ML estimates for known or invented materials (not first-principles results).

## amorphous Si55Mg45 oxynitride with 33% N
ML-hybrid DFT (HSE06) results
remark: a learned potential made the glass
predicted energy gap including band tails: 4.19 eV

## a-As₃₆Te₆₄
ML-r2SCAN+D3 results
remark: a learned potential made the glass
predicted bandgap energy with band tails omitted: 0.95 eV

## amorphous Al36Si32Y32 oxide
ML-DFT (r2SCAN) results
remark: a learned potential made the glass
predicted energy gap including band tails: 4.52 eV

## a-Mg₀.₁Se₀.₉
ML-hybrid DFT (HSE06) results
remark: a learned potential made the glass
predicted bandgap energy with band tails omitted: 2.15 eV